Estimates for ideal, clean interfaces

P63/mmc Ta2AlC(0001) on P4/mmm TaRu(110) | estimated r²SCAN+rVV10 | ideal work of separation: 5.83 J m-2
niobium carbide (100)/niobium tetratelluride (100) | estimated r²SCAN+rVV10 | ideal work of separation: 0.68 J m-2
Cmmm BiTi8O7(010) on P63/mmc Mg(10-10) | estimated r²SCAN+rVV10 | ideal work of separation: 1.28 J m-2
lithium(110) bonded to calcium molybdate (112) | estimated r²SCAN+rVV10 (remark: this method failed a lab check: a work of adhesion's change between two substrates) | ideal work of separation: 1.31 J m-2
gadolinium orthogallate (100)/PbTi3O7(100) | estimated r²SCAN+rVV10 | ideal work of separation: 1.68 J m-2
gold(I) bromide (001)/iron trigallide (001) | estimated r²SCAN+rVV10 | ideal work of separation: 0.41 J m-2
Fm-3m Pd(110) on R-3m TlSbTe2(10-14) | estimated r²SCAN+rVV10 (remark: this method failed a lab check: work of separation) | ideal work of separation: 2.63 J m-2
ZrPtGe(001)/molybdenum(111) | estimated r²SCAN+rVV10 | ideal work of separation: 4.01 J m-2
platinum digermanide (110)/indium phosphide (111)B | estimated r²SCAN+rVV10 (remark: this method failed a lab check: work of separation) | ideal work of separation: 1.38 J m-2
thorium diselenide (001)/lithium oxide (111) | estimated r²SCAN+rVV10 | ideal work of separation: 0.85 J m-2
Pmmn Ag3Sn(100) on I41/amd GdVO4(100) | estimated r²SCAN+rVV10 (remark: this method failed a lab check: work of separation) | ideal work of separation: 0.61 J m-2
Mo2GaC(0001)/indium antimonide (111)A | estimated r²SCAN+rVV10 (remark: this method failed a lab check: work of separation) | ideal work of separation: 3.1 J m-2
silver(111) bonded to tungsten disilicide (101) | estimated r²SCAN+rVV10 (remark: this method has passed no lab check, and failed one on pairs that react) | ideal work of separation: 2.25 J m-2
tantalum triselenide (10-2)/β-Co(110) | estimated r²SCAN+rVV10 | ideal work of separation: 2.12 J m-2
iron rhodium (110)/Ta5B6(111) | estimated r²SCAN+rVV10 | ideal work of separation: 4.18 J m-2
Pmmn Ag3Sn(100) on Fm-3m K2SnCl6(111) | estimated r²SCAN+rVV10 (remark: this method failed a lab check: work of separation) | ideal work of separation: 0.3 J m-2
P63/mmc AlTi4N3(0001) on Pnma PtSi(100) | estimated r²SCAN+rVV10 | ideal work of separation: 4.45 J m-2
AuSn(0001)/Cs2PtC2(10-10) | estimated r²SCAN+rVV10 (remark: this method failed a lab check: work of separation) | ideal work of separation: 0.49 J m-2
ruthenium diboride (100)/indium(110) | estimated r²SCAN+rVV10 | ideal work of separation: 2.03 J m-2
iron platinum (001)/LaRh2(111) | estimated r²SCAN+rVV10 | ideal work of separation: 3.05 J m-2
barium orthoplumbate (110)/cesium bromide (110) | estimated r²SCAN+rVV10 | ideal work of separation: 0.42 J m-2
AgMg(110) on MgF2(110) (rutile structure) | estimated r²SCAN+rVV10 (remark: this method failed a lab check: a work of adhesion's change between two substrates) | ideal work of separation: 0.61 J m-2
potassium zinc fluoride (110)/thallium bismuth sulfide (10-14) | estimated r²SCAN+rVV10 | ideal work of separation: 0.46 J m-2
zirconium digermanide (001)/ruthenium aluminide (110) | estimated r²SCAN+rVV10 | ideal work of separation: 3.34 J m-2
gold(001) bonded to pentatitanium trisilicide (10−10) | estimated r²SCAN+rVV10 (remark: this method has passed no lab check, and failed one on pairs that react) | ideal work of separation: 3.24 J m-2
thallium bromide (110)/copper scandium oxide (11-22) | estimated r²SCAN+rVV10 | ideal work of separation: 1.05 J m-2
Pt2B(10-10)/sodium nitrate (0001) | estimated r²SCAN+rVV10 (remark: this method failed a lab check: work of separation) | ideal work of separation: 0.53 J m-2
neodymium(0001)/tantalum hemicarbide (0001) | estimated r²SCAN+rVV10 | ideal work of separation: 3.17 J m-2
CuAu3(100)/ditantalum boride (001) | estimated r²SCAN+rVV10 | ideal work of separation: 4.63 J m-2
P63/mmc Ho(10-10) on P-62m Pt2Ge(10-10) | estimated r²SCAN+rVV10 | ideal work of separation: 4.16 J m-2
P4/mbm V3B2(100) on Fm-3m NaBr(100) | estimated r²SCAN+rVV10 (remark: this method failed a lab check: work of separation) | ideal work of separation: 0.97 J m-2
YGe(001)/iron diphosphide (010) | estimated r²SCAN+rVV10 (remark: this method failed a lab check: work of separation) | ideal work of separation: 1.81 J m-2